## NaAgBe2F6 (space group C2/c), F vacancy
ML-HSE06 hybrid DFT results
remark: further charges may be stable
E_CBM - E(1+/0): 1.8 eV

## NbZr4Hf (space group C2/m)
ML-r2SCAN meta-GGA results
imaginary part of the interband dielectric function at 1 eV: 46

## hexagonal Ni3N(0001) deposited on cubic SrTiO3(100)
ML-r2SCAN+rVV10 results
minimum atom–atom distance between film and substrate: 1.9 Å

## Ag4Rh3Mn (space group P4/mmm)
ML-r2SCAN meta-GGA results
elastic constant C13: 131 GPa